compound; method; remark; result
KxAg1−xNbO3 (x = 0.5)/BaxPb1−xTiO3 (x = 0.5) heterojunction (substrate: LaScO3(001)); an ML model of a dielectric-dependent hybrid + spin-orbit coupling; this method failed a lab check; VBO (K0.5Ag0.5NbO3 relative to Ba0.5Pb0.5TiO3) -0.35 eV
GaP/HgSe heterojunction (substrate: GaAs(001)); ML-HSE06 + spin-orbit coupling; this method failed a lab check; CBO (HgSe relative to GaP) -1.22 eV